Estimated by a model fitted to DFT

We ran estimated r2SCAN+rVV10 on MgTi2O5(001) (Cmcm) with a Si2N2O(110) (Cmc21) overlayer and found that its work of separation is 2 J/m2.
We ran estimated r2SCAN+rVV10 on Mg(0001) (P63/mmc) with a La2BiO2(101) (I4/mmm) overlayer and found that its work of separation is 1.19 J/m2.
We ran estimated r2SCAN+rVV10 on Fm-3m Pb(110) on R-3m RbErO2(10-14) (remark: this method failed a lab check: work of separation) and found that its work of separation is 0.58 J/m2.
When Ba2OTe(001) (P4/nmm) with a Cu2O(111) (Pn-3m) overlayer is calculated with estimated r2SCAN+rVV10, the work of separation is 0.99 J/m2.